# ML estimates for materials that may not exist (not simulated directly)

ML-r2SCAN+rVV10 run on CrSn₂SbSe₃S₂ (space group Pnma) finished: B0 = 33 GPa
ML-RPBE run on Ba₂Sr₃Al₂B₁₀O₂₃ (space group I4/mmm), (101) face finished: DFT-RPBE adsorption energy E_ads of H = 0.8 eV
ML-DFT (r2SCAN) run on amorphous SiO2/HfO2 with an oxide layer of 50% Nd and 50% Te (remark: a learned potential made the glass; this method failed a lab check; the HfO2 is largely crystalline) finished: Vt shift = -0.57 V
ML-hybrid DFT (HSE06) run on NiTi(PO₄)₂ (space group P2/m) finished: electronic part of the relative permittivity (εel) = 3.4
ML-hybrid DFT (HSE06) run on Ca₂TiO₄ (space group P4₃22) finished: enthalpy of formation = -3.2 eV per atom
ML-DFT (r2SCAN) run on Y₂Th₆Sc₄Re₃N₅ (space group Pmmm) finished: enthalpy of formation = -1.0 eV per atom
ML-r2SCAN+U+rVV10 run on V₂SiO₆ (space group Cm), (201) face finished: E_vac − E_VBM = 6.4 eV
ML-r2SCAN+U run on Mn₃Be₄Co₈O₁₅ (space group Cmc2₁), (010) face, from the bulk band edges finished: E_vac − E_VBM = 5.2 eV
ML-r2SCAN+rVV10 with HSE06 band edges run on InGe₉BiTe₄S₆ (space group P3m1), vacancy on the S sublattice (V_S), in the growth that favours it most (remark: further charges may be stable) finished: formation energy with the Fermi level at midgap = 1.3 eV
ML-r2SCAN+rVV10 run on copper(II) stannate (CuSnO₃) (space group C2/m), (11-1) face finished: E_surf = 1.0 J m-2
ML-DFT (r2SCAN) run on Na₁₂Ga₄Ir₂O₁₅ (space group Pnn2) finished: electron effective mass = 0.6 m₀
ML-DFT (r2SCAN) run on Sr₃TiO₅ (space group Amm2), (010) face finished: E_surf = 0.9 J m-2
ML-DFT (r2SCAN) run on Ru alloyed with V (T = 650 K) finished: grain-boundary segregation free energy ΔG_seg = -0.2 eV
ML-DFT (r2SCAN) run on NaBa₃Sr₆Gd₃RhTe₁₂ (space group P1) finished: modulus of rigidity (G) = 20 GPa
ML-DFT (r2SCAN) run on calcium iridate (CaIrO₃) (space group R3c), (11-20) face finished: E_surf = 1.4 J m-2
ML-r2SCAN, with HSE06's ε∞ run on KFePd3O8 (space group Cm) finished: εs = 11